Estimated by a model fitted to DFT

* F-43m GaSb(111)A on P63mc CuI(0001)B: ML-r2SCAN+rVV10 interfacial work of separation 0.85 J/m²
* SiO$_{2}$(001) (P4$_{1}$2$_{1}$2)/LiB$_{3}$O$_{5}$(100) (Pna2$_{1}$) interface: ML-r2SCAN+rVV10 interfacial work of separation 1.8 J/m²
* LaGaO$_{3}$(001) (Pnma)/Li$_{2}$Te(110) (Fm$\bar{3}$m) interface: ML-r2SCAN+rVV10 interfacial work of separation 1.07 J/m²
* CaAg(001) (Cmcm)/HfSi(001) (Pnma) interface: ML-r2SCAN+rVV10 interfacial work of separation 1.82 J/m²